Estimated by a model fitted to DFT

Crystal & Functional & Remark & Work of separation [J/m²] \\
\hline
L21 Co$_{2}$FeAl (111) on top of cubic ScAl$_{3}$ (100) & ML-r²SCAN+rVV10 & - & 4.06 \\
cubic Co$_{2}$MnSi (111) on top of hexagonal NbSi$_{2}$ (10$\bar{1}$1) & ML-r²SCAN+rVV10 & - & 4.6 \\
cubic ScPt (110) on top of rhombohedral Al$_{2}$O$_{3}$ (01$\bar{1}$2) & ML-r²SCAN+rVV10 & this method failed a lab check: work of separation & 2.15 \\
perovskite GdScO$_{3}$ (001) on top of cubic SrF$_{2}$ (110) & ML-r²SCAN+rVV10 & - & 1.2 \\
P-31m Ta2N(11-2-1) on F-43m TiPtGe(110) & ML-r²SCAN+rVV10 & this method failed a lab check: work of separation & 3.5 \\
orthorhombic SnS (100) on top of monoclinic V$_{2}$O$_{5}$ (001) & ML-r²SCAN+rVV10 & - & 0.48 \\
rhombohedral Bi$_{2}$Se$_{3}$ (0001) on top of orthorhombic NaAlF$_{4}$ (010) & ML-r²SCAN+rVV10 & - & 0.21 \\
Cd (0001)/corundum-structured Al$_{2}$O$_{3}$ (0001) & ML-r²SCAN+rVV10 & this method failed a lab check: a work of adhesion's change between two substrates & 0.63 \\
Na (110)/MgGa$_{2}$O$_{4}$ (001) & ML-r²SCAN+rVV10 & this method failed a lab check: a work of adhesion's change between two substrates & 0.61 \\
cubic LaSb (100) on top of CrB-type NiB (010) & ML-r²SCAN+rVV10 & - & 1.74 \\
cubic Laves phase YPt$_{2}$ (111) on top of hexagonal Pd$_{2}$Si (11$\bar{2}$1) & ML-r²SCAN+rVV10 & - & 3.04 \\
tetragonal BaNb$_{4}$O$_{6}$ (001) on top of tetragonal V$_{8}$N (100) & ML-r²SCAN+rVV10 & - & 2.67 \\
orthorhombic BeSiN$_{2}$ (010) on top of rhombohedral GaBO$_{3}$ (10$\bar{1}$1) & ML-r²SCAN+rVV10 & - & 2.19 \\
Ima2 Ba2In2O5(100) on I4/mmm Ba2ZrO4(001) & ML-r²SCAN+rVV10 & - & 1.3 \\
hexagonal SrAg$_{5}$ (0001) on top of orthorhombic PbO (100) & ML-r²SCAN+rVV10 & this method failed a lab check: work of separation & 0.62 \\
orthorhombic Pt$_{2}$Ge$_{3}$ (100) on top of hexagonal AuSn (10$\bar{1}$1) & ML-r²SCAN+rVV10 & - & 2.14 \\
cubic PrB$_{6}$ (111) on top of rhombohedral Ni$_{3}$Se$_{2}$ (10$\bar{1}$1) & ML-r²SCAN+rVV10 & - & 1.21 \\
Pm-3m MgAg(110) on P-4m2 AlInAs2(100) [zincblende (110)] & ML-r²SCAN+rVV10 & this method failed a lab check: work of separation & 1.3 \\
bcc Cs (110) on top of cubic GeTe (110) & ML-r²SCAN+rVV10 & this method failed a lab check: work of separation & 0.74 \\
hexagonal ZnO (11$\bar{2}$0) on top of cubic CeO$_{2}$ (110) & ML-r²SCAN+rVV10 & - & 1.05 \\
A15 Nb$_{3}$Te (100) on top of cubic LiBr (110) & ML-r²SCAN+rVV10 & this method failed a lab check: work of separation & 0.67 \\
Fd-3m Si(111) on Fm-3m HgF2(111) & ML-r²SCAN+rVV10 & - & 2.87 \\
trigonal SrMg$_{2}$N$_{2}$ (0001) on top of monoclinic Sc$_{2}$Si$_{2}$O$_{7}$ (110) & ML-r²SCAN+rVV10 & - & 0.99 \\
cubic HfW$_{2}$ (110) on top of cubic CoSi$_{2}$ (110) & ML-r²SCAN+rVV10 & - & 5.27 \\